Approximate values from a learned model for known or invented materials (not calculations)

Crystal, Symmetry, Case, Method, Remark, Result
two-layer Ni2YSe2 slab, -, -, ML-r2SCAN+rVV10, this method failed a lab check, W_sep 0.40 J/m2
CoHf2Pb, P6_3/mmc, (0001)-oriented surface, ML-r²SCAN, -, r²SCAN adsorption energy of H -1.4 eV
Ca2K3PaSe6, C2/m, -, ML-r2SCAN+rVV10, -, predicted band gap 2.0 eV
Pm-3m FeRh(100) on C2/m CuNbO3(110), -, -, ML-r2SCAN+rVV10 with HSE06 band edges, this method failed a lab check, Schottky barrier height for electrons 0.6 eV
AlGaN2(100) [wurtzite (11-20)]/Bi2SiO5(100) interface, -, -, ML-r2SCAN+rVV10, this method failed a lab check, ideal work of separation 3.3 J/m2
CrO24P6Ta3, R3, -, ML-r2SCAN+U, -, hole eff. mass 21 m_e
Sb, R-3m, dilute Ge impurity, ML-r2SCAN+rVV10, -, impurity solution energy relative to its pure element 0.3 eV
BiS3Sc, P2_1/m, "vanadium incorporated on the Sc sublattice, Δμ at the growth limit of lowest defect ΔHf", ML-r2SCAN+rVV10 with HSE06 band edges, further charges may be stable, defect formation enthalpy with the Fermi energy at midgap 0.5 eV
AlC3LiSi2, Cmc2_1, -, ML-r²SCAN, -, G-modulus 144 GPa
Al5GaO9, C2/m, -, ML-r²SCAN, -, static εr 9
Au2Pb/AlN(0001), -, -, ML-r²SCAN, -, energy per unit interface area 1.6 J/m2
CaS16Ti8, P4mm, "neutral Ca-site vacancy (V_Ca), in the calcium-rich limit", ML-r2SCAN+rVV10, -, formation energy 4.7 eV